Estimates, from a fitted model

For each compound: ML-estimated thermal conductivity κ [W/(m K)]; ML-estimated atomic volume [Å^3]
CeRh₂P₁.₉₅Ge₀.₀₅ is 4.58 16.30
P21/c Mn2GeP2 is 3.78 14.47
NiSnTa is 10.8 17.30
ClH₆O₄P is 1.23 11.00
Y3Bi5O12 is 1.80 16.01
SiTi₂V is 21.2 15.00
Cd₂Cl₁₀N₃Rb₁₅ is 0.66 32.6
BeBiLi is 8.4 18.60
S12Sb4Si3 is 1.29 24.6
Se₀.₉S₀.₁ is 1.08 27.1
F4̄3m Zn₀.₉Mn₀.₁Te is 4.06 28.3
As₄NiSi₃ is 7.3 19.53
Bi₂Te₂.₅Se₀.₅ is 1.08 33.0
Ba0.1Ge0.9O2 is 4.48 13.09
Ag3BiMo2O9 is 0.71 14.18
RbAlS2 is 1.66 27.2
Ti1.007S1.5Se0.5 is 3.72 19.76
Fe₄GeN₃O₁₁Ta₃ is 3.25 11.85
Fe₀.₃Co₀.₇Se is 3.11 18.06
P4/nmm BiMgRb is 2.52 35.1
AlRb₃Se₃ is 0.67 34.6
Ag₃S₄V is 0.82 23.5
RbAgI2 is 0.329 39.1